These calculated values have been blurred a little, so none is exact

Compound & Case & Theory & Remark & Result \\
\hline
zinc-blende GaAs & S on As's site next to Si on Ga's site & approximate HSE06 & - & binding energy of the complex formed via S_As(+1) + Si_Ga(+1) + e⁻ → S_As–Si_Ga(+1) -0.36 eV \\
4H-SiC & 1NN complex of Mg occupying one Si site with Mg at a site normally held by Si & approximate HSE06 & Mg_Si–Mg_Si can rearrange into a lower defect & equilibrium binding energy at the valence band's top -0.12 eV \\
monoclinic HfO2 & Sr at a site normally held by Hf immediately neighbouring W occupying one Hf site & approximate HSE06 & - & defect-pair binding energy for Sr_Hf(-2) + W_Hf(+1) → Sr_Hf–W_Hf(-1) 0.65 eV \\